Learned estimates of DFT results for known or invented materials (not first-principles results).

crystal & space group & method & result \\
\hline
NaTaO$_{3}$ (120) covered by Bi (0001) & - & ML-r²SCAN+rVV10 with HSE06 band edges & electron injection barrier 0.19 eV \\
AuRhY$_{2}$ & Amm2 & ML-DFT (r2SCAN) & formation energy per atom -0.88 eV per atom \\